# ML estimates for real and hypothetical materials (not calculations)

Th₉Nb₃In₂Sn₆C₄ (P2/m)
functional: ML-r2SCAN meta-GGA
formation energy per atom: -0.64 eV per atom

Sc2AlCrS6 (R3)
functional: ML-HSE06 hybrid DFT
optical permittivity ε_opt: 7.51

TlBi4Sb3Te12 (P2/m)
functional: ML-r2SCAN and r2SCAN+rVV10
static dielectric constant κ: 104

F-terminated diamond(110) covered by Ti₂Pd
functional: ML-r2SCAN meta-GGA
specific interface energy γi: -3.64 J/m^2